A fitted model's guesses for real and hypothetical materials (not calculations).

ML-r2SCAN+U run on SrNi2(AsO4)2 in R-3, at 300 K finished: 90% quantile of the κ_L-weighted phonon frequency distribution = 344 cm⁻¹
ML-DFT-r2SCAN run on Dy2O2S in P-3m1, at 300 K finished: 90% quantile of the κ_L-weighted phonon frequency distribution = 144 cm⁻¹
ML-r2SCAN+rVV10 run on AsGa₂InTe₃ in Cm, for T = 300 K finished: 90% quantile of the κ_L-weighted phonon frequency distribution = 80 cm⁻¹
ML-r2SCAN+rVV10 run on O₃Sb₂ in P2₁/c, for T = 300 K finished: 90% quantile of the κ_L-weighted phonon frequency distribution = 202 cm⁻¹